Estimated by a model fitted to DFT

crystal	theory	interface separation energy [J m⁻²]
P6/mmm YSi2(11-20) on I4/mmm VNi3(001)	ML-predicted r²SCAN+rVV10	3.4
P-3m1 Sm2O2Se(01-11) on P-4m2 AlInP2(100) [zincblende (110)]	ML-predicted r²SCAN+rVV10	0.9
P-1 Nb2Se9(010) on Pbcm TlF(100)	ML-predicted r²SCAN+rVV10	0.2
Pnnm NiSb2(010) on Cmcm YGe3(001)	ML-predicted r²SCAN+rVV10	1.3
Pm-3m TmTl(110) on Pa-3 PdAs2(110)	ML-predicted r²SCAN+rVV10	2.2
Fm-3m NdTe(100) on Fm-3m ErAs(100)	ML-predicted r²SCAN+rVV10	1
Pnnm RuSb2(010) on I41/amd HfSiO4(100)	ML-predicted r²SCAN+rVV10	0.7
Pm-3m BaNbO3(100) on Cmmm Ta5B6(010)	ML-predicted r²SCAN+rVV10	2.6